A (110) slab of monoclinic TiSi$_{7}$W$_{8}$O$_{32}$ [C2, #5] was studied in ML-r2SCAN, where its surface formation energy equals 1.4 J/m2.
A (110) slab of cubic PdMn$_{26}$S$_{27}$ [F$\bar{4}$3m, #216] was studied in ML-r2SCAN, where its surface formation energy equals 0.7 J/m2.